ML-r²SCAN on a learned potential's paths gives Ga migration by the interstitial mechanism in Sr2Ga4SnB (space group R3) (path: the easiest) a migration barrier of 0.35 eV.
ML-r²SCAN on a learned potential's paths predicts that vacancy-mediated lanthanum self-diffusion in LaPdSb (space group P6_3/mmc, hexagonal) (path: the easiest) has a migration barrier of 2.37 eV.
ML-HSE06 on a learned potential's paths gives K migration by the vacancy mechanism in KSi8As3 (space group C2/m) (charge: 3, path: the easiest) a migration barrier of 0.67 eV.
ML-HSE06 on a learned potential's paths gives C migration by the interstitial mechanism in C3H3KN10O2 (space group P-1) (charge: 2, path: the easiest) a migration barrier of 0.84 eV.
ML-r²SCAN on a learned potential's paths gives vacancy-mediated carbon self-diffusion in MgMo3C3 (space group Pm-3m, cubic) (path: the easiest) a migration barrier of 2.28 eV.
ML-r²SCAN on a learned potential's paths predicts that vacancy-mediated niobium self-diffusion in Rb4Nb9O16 (space group Cm, monoclinic) (path: the easiest) has a migration barrier of 2.58 eV.
ML-HSE06 on a learned potential's paths gives vacancy-mediated iodine self-diffusion in NiI2 (space group R-3m, rhombohedral) (ion charge: -1, path: the easiest) a migration barrier of 1.06 eV.
ML-r²SCAN+rVV10 on a learned potential's paths gives Sb_i migration in ScSb (space group F-43m, cubic) (path: the easiest) a migration barrier of 0.45 eV.
ML-r²SCAN on a learned potential's paths gives vacancy-mediated fluorine self-diffusion in Na3BeF5 (space group P-43m, cubic) (ion charge: -1, path: the easiest) a migration barrier of 0.18 eV.
ML-HSE06 on a learned potential's paths predicts that F_i migration in FrThSe2F (space group P2_1/m, monoclinic) (ion charge: -1, path: the easiest) has a migration barrier of 0.49 eV.
ML-r²SCAN+rVV10 on a learned potential's paths gives vacancy-mediated tellurium self-diffusion in InTa2Te4 (space group P2/m, monoclinic) (path: the easiest) a migration barrier of 1.22 eV.
ML-HSE06 on a learned potential's paths gives vacancy-mediated strontium self-diffusion in Sr2Ge7O16 (space group P-4b2, tetragonal) (ion charge: 2, path: the easiest) a migration barrier of 1.47 eV.
ML-r²SCAN on a learned potential's paths gives Ba_i migration in Ba3Ti2 (space group R-3, rhombohedral) (path: the easiest) a migration barrier of 0.23 eV.
ML-r²SCAN+U on a learned potential's paths predicts that vacancy-mediated nickel self-diffusion in Ni3(VO4)2 (space group P2_1/c, monoclinic) (ion charge: 2, path: the easiest) has a migration barrier of 1.35 eV.
ML-r²SCAN+rVV10 on a learned potential's paths predicts that Cu_i migration in SrCuBiSb (space group P4/nmm, tetragonal) (path: the easiest) has a migration barrier of 0.15 eV.
ML-HSE06 on a learned potential's paths predicts that Ni_i migration in NiBr2 (space group R-3m, rhombohedral) (ion charge: 2, path: the easiest) has a migration barrier of 1.08 eV.
ML-r²SCAN on a learned potential's paths gives vacancy-mediated nitrogen self-diffusion in Ti7InN8 (space group Fm-3m, cubic) (path: the easiest) a migration barrier of 2.96 eV.
ML-r²SCAN on a learned potential's paths predicts that vacancy-mediated aluminum self-diffusion in LiBa2AlSi2 (space group Ibam, orthorhombic) (path: the easiest) has a migration barrier of 1.44 eV.
ML-HSE06 on a learned potential's paths predicts that vacancy-mediated barium self-diffusion in Ba2Ga3O9 (space group P2_1, monoclinic) (ion charge: 2, path: the easiest) has a migration barrier of 1.22 eV.
ML-r²SCAN on a learned potential's paths gives N_i migration in UNbN2 (space group R-3m, rhombohedral) (path: the easiest) a migration barrier of 1.05 eV.
ML-r²SCAN on a learned potential's paths gives Sr migration by the interstitial mechanism in SrNi2P2 (space group I4/mmm) (path: the easiest) a migration barrier of 0.61 eV.
ML-HSE06 on a learned potential's paths predicts that Ac migration by the vacancy mechanism in Ac6TeO12 (space group R-3) (charge: 3, path: the easiest) has a migration barrier of 2.16 eV.
ML-r²SCAN on a learned potential's paths gives Ge migration by the interstitial mechanism in HfGe (space group Pnma) (path: the easiest) a migration barrier of 0.50 eV.
ML-r²SCAN on a learned potential's paths gives vacancy-mediated platinum self-diffusion in PtP2 (space group P2_1/c, monoclinic) (ion charge: 2, path: the easiest) a migration barrier of 3.12 eV.
ML-HSE06 on a learned potential's paths gives Cr migration by the vacancy mechanism in LaCrO4Cl (space group P21/c) (charge: 2, path: the easiest) a migration barrier of 1.93 eV.
ML-r²SCAN on a learned potential's paths predicts that N migration by the vacancy mechanism in SrN (space group Fm-3m) (path: the easiest) has a migration barrier of 1.53 eV.
ML-r²SCAN on a learned potential's paths gives vacancy-mediated nitrogen self-diffusion in Y2TiN3 (space group I4/mmm, tetragonal) (path: the easiest) a migration barrier of 2.22 eV.
ML-r²SCAN on a learned potential's paths gives vacancy-mediated boron self-diffusion in AcGeBO5 (space group P3_121, trigonal) (ion charge: 1, path: the easiest) a migration barrier of 1.92 eV.
ML-r²SCAN on a learned potential's paths gives S_i migration in Cu2AlGeS4 (space group I-42m, tetragonal) (path: the easiest) a migration barrier of 0.55 eV.
ML-HSE06 on a learned potential's paths gives Ba migration by the vacancy mechanism in Ba3GeTe (space group Pnma) (charge: 2, path: the easiest) a migration barrier of 0.51 eV.
ML-r²SCAN+rVV10 on a learned potential's paths predicts that vacancy-mediated selenium self-diffusion in RhSe2 (space group P-3m1, trigonal) (path: the easiest) has a migration barrier of 1.15 eV.
ML-r²SCAN on a learned potential's paths gives Co_i migration in FeCo (space group Pm-3m, cubic) (path: the easiest) a migration barrier of 0.35 eV.